Estimated by a model fitted to DFT

crystal	theory	remark	result
thallium (0001)/titanium monoboride (210)	ML-predicted r2SCAN+rVV10	this method has passed no lab check, and failed one on pairs that react	ideal work of separation (W_sep) 1.68 J/m^2
Pmn21 WTe2(001) on Pnma NiSi(111)	ML-predicted r2SCAN+rVV10	-	separation work 1.11 J/m^2
P-6m2 WC(10-11) on P63/mmc WB2(0001)	ML-predicted r2SCAN+rVV10	-	separation work 5.69 J/m^2
I4/m Zr5Te4 (100) on a Fm-3m iridium (110) substrate	ML-predicted r2SCAN+rVV10	-	separation work 3.71 J/m^2
Cmcm CaTi2O4(001) on P4/mmm CoPt(001)	ML-predicted r2SCAN+rVV10	-	separation work 2.79 J/m^2
Sr(001) on Li3PO4(010) (lithiophosphate structure)	ML-predicted r2SCAN+rVV10	this method failed a lab check: a work of adhesion's change between two substrates	ideal work of separation (W_sep) 0.4 J/m^2
C2/c Cu6Sn5 (100) on a Pm-3m LiTl (100) substrate	ML-predicted r2SCAN+rVV10	-	separation work 1.51 J/m^2
I4/mcm dihafnium silicide (001) on a Fm-3m vanadium nitride (100) substrate	ML-predicted r2SCAN+rVV10	-	separation work 3.97 J/m^2
Pnma iron monoboride (001) on a R-3c alumina (01-12) substrate	ML-predicted r2SCAN+rVV10	this method failed a lab check: work of separation	separation work 1.09 J/m^2
Pm-3m SrTl (100) on a Pnma lanthanum yttrium oxide (100) substrate	ML-predicted r2SCAN+rVV10	this method failed a lab check: work of separation	separation work 0.91 J/m^2
P4/mbm Nb3Si2 (100) on a Fd-3m MgCu2 (100) substrate	ML-predicted r2SCAN+rVV10	-	separation work 3.68 J/m^2
P-3m1 titanium diselenide (0001) on an Imma zinc orthostannate (101) [spinel (111)] substrate	ML-predicted r2SCAN+rVV10	this method failed a lab check: work of separation	separation work 0.64 J/m^2
Pm-3m TiIr3 (110) on an I-42d CuBSe2 (101) substrate	ML-predicted r2SCAN+rVV10	this method failed a lab check: work of separation	separation work 2.65 J/m^2
Pm-3m LaMg (111) on a P-3m1 magnesium iodide (0001) substrate	ML-predicted r2SCAN+rVV10	this method failed a lab check: work of separation	separation work 0.38 J/m^2
P-4m2 Ga2AsP (100) [zincblende (110)] on a Fm-3m potassium telluride (110) substrate	ML-predicted r2SCAN+rVV10	-	separation work 0.61 J/m^2
Fd-3m dititanium carbide (100) on a P63/mmc osmium (10-10) substrate	ML-predicted r2SCAN+rVV10	-	separation work 4.73 J/m^2
I-4 Ti3Ge (110) on a Fd-3m NdMg2 (110) substrate	ML-predicted r2SCAN+rVV10	-	separation work 2.25 J/m^2
Pnma PdSi(011) on Immm K2PtS2(011)	ML-predicted r2SCAN+rVV10	this method failed a lab check: work of separation	separation work 0.96 J/m^2
I4/mcm copper dialuminide (110) on a P63/mmc rhenium (0001) substrate	ML-predicted r2SCAN+rVV10	-	separation work 4.46 J/m^2
Fd-3m bismuth iridate (100) on a Fm-3m tantalum carbide (100) substrate	ML-predicted r2SCAN+rVV10	-	separation work 1.97 J/m^2
Fm-3m Ba2MgWO6(110) on Imma MgB7(010)	ML-predicted r2SCAN+rVV10	-	separation work 2.29 J/m^2
Pmmn Cu3Sn(100) on Pm-3m CoAl(111)	ML-predicted r2SCAN+rVV10	-	separation work 3.43 J/m^2
I4/mmm molybdenum disilicide (001) on a P-3m1 titanium ditelluride (0001) substrate	ML-predicted r2SCAN+rVV10	-	separation work 0.85 J/m^2
Cmcm scandium monosilicide (001) on a Pm-3m ZrRu (100) substrate	ML-predicted r2SCAN+rVV10	-	separation work 3.75 J/m^2
I4/mmm molybdenum disilicide (001) on a Pm-3m MgAg (100) substrate	ML-predicted r2SCAN+rVV10	-	separation work 2.76 J/m^2
R-3m bismuth telluride (0001) on a P21/c Ag2SiS3 (10-1) substrate	ML-predicted r2SCAN+rVV10	-	separation work 0.24 J/m^2
Immm Nb3B4(001) on Fm-3m SrO(100)	ML-predicted r2SCAN+rVV10	this method failed a lab check: work of separation	separation work 0.92 J/m^2
Fm-3m zirconium dodecaboride (111) on an I4/mcm rubidium azide (001) substrate	ML-predicted r2SCAN+rVV10	this method failed a lab check: work of separation	separation work 1.6 J/m^2
Pm-3m strontium titanate (100) on a Pnnm iron diphosphide (101) substrate	ML-predicted r2SCAN+rVV10	-	separation work 1.9 J/m^2
P21/m Nb2Se3 (10-1) on a Fd-3m LiZn (110) substrate	ML-predicted r2SCAN+rVV10	-	separation work 1.13 J/m^2
I-4 InPS4 (100) on a P42/mnm germanium dioxide (100) substrate	ML-predicted r2SCAN+rVV10	-	separation work 0.23 J/m^2
Pnma BaCu2Se2(101) on Pnma BaBr2(001)	ML-predicted r2SCAN+rVV10	-	separation work 0.57 J/m^2